Estimates, from a fitted model

For each compound: ML-estimated Debye temperature Θ_D [K]; ML-estimated hardness [GPa]; ML-estimated linear thermal expansion coefficient [10⁻⁶/K]
Mn0.05Fe2.87Ge1.02Te2 211, 3.23, 14
Sn₃NiY 241, 3.02, 14
YP₂Fe₂ 453, 6.1, 13
Bi₃Fe 136, 1.54, 17
SnCr₃ 401, 6.9, 13
Ba2Zn0.99Ni0.01O3 305, 4.22, 15
MgSeN₂Bi₂ 247, 2.63, 13
SnPdLu 249, 4.25, 13
Ca₂Te₂O₇ 408, 6.0, 11
ZrSb₂S₆ 231, 1.42, 14
SrCdN2 328, 4.29, 14
FeGd₆Sb₂ 199, 2.74, 13
Ti3Si (P63/mmc) 452, 11.2, 10
TiTaHf 174, 3.07, 6.7
Sb₂Pd₃ 198, 3.01, 15
Ag₂NaH₄S₂NO₈ 266, 1.25, 25
MnHoAsO 282, 4.67, 13
AsBrH₆O₆V 311, 1.60, 22
Gd₃Si₆Pd₂₀ 270, 4.31, 14
Ba₀.₈Sr₀.₂Pb₃ 130, 1.00, 21
TlTbSe 177, 1.76, 17
Re₃Ge₆.₈Ga₀.₂ 429, 7.9, 10
Cu₀.₅₅In₀.₀₅Mo₀.₂Sn₀.₂ (P6₃/mmc) 271, 4.55, 13
Rh₂YbC₂ 311, 8.5, 9
S₀.₈O₀.₂ 194, 1.18, 26
BaZr3Pd4 206, 3.72, 13
Rh₄Ga₁₂Y₃ 337, 5.9, 13
Ga₄Pr 294, 3.42, 17
DyGePd 279, 4.93, 13
Os₃YbO₁₂ 217, 4.98, 14
Pt₂CaP₂ 243, 5.6, 14
Ba5Al4Sb5 213, 2.31, 15